crystal	symmetry	method	direct absorption edge (α = 1 μm⁻¹) [eV]
Cu2Sr(BO3)2	C2/m, monoclinic	ML-r2SCAN+U shifted to the HSE06 gap	4.04
TlHoS2	R-3m, rhombohedral	ML-r2SCAN+rVV10 shifted to the HSE06 gap	3.38
NaMgCrF6	P-31c, trigonal	ML-r2SCAN+U shifted to the HSE06 gap	6.36
Tb2ThS5	Pnma, orthorhombic	ML-r2SCAN shifted to the HSE06 gap	2.74
BaMn2Si2O7	C2/c	ML-r2SCAN+U shifted to the HSE06 gap	5.05
Sr3Ca21N16	P-1, triclinic	ML-r2SCAN shifted to the HSE06 gap	2.24
RbCoVCl6	C2, monoclinic	ML-r2SCAN+U+rVV10 shifted to the HSE06 gap	3.14
Mg2Cd3Fe6Bi4O20	Amm2, orthorhombic	ML-r2SCAN+U shifted to the HSE06 gap	3.52
Sr2La6CdO12	P21, monoclinic	ML-r2SCAN shifted to the HSE06 gap	4.78
Rb2MgH3	C2/c, monoclinic	ML-r2SCAN shifted to the HSE06 gap	1.94
Rb2Sc2ZrS6	P-1, triclinic	ML-r2SCAN shifted to the HSE06 gap + SOC	2.97
Sr5V6Sn2Sb2O23	Pmn21, orthorhombic	ML-r2SCAN+U shifted to the HSE06 gap	2.27
BaNiB2O5	C2, monoclinic	ML-r2SCAN shifted to the HSE06 gap	4.87
YV2CoAuO7	Imma	ML-r2SCAN+U shifted to the HSE06 gap	1.96
Ca2AuH5	I4mm	ML-r2SCAN shifted to the HSE06 gap	2.00
SrSnZnAs2	Cmc21, orthorhombic	ML-r2SCAN+rVV10 shifted to the HSE06 gap	1.38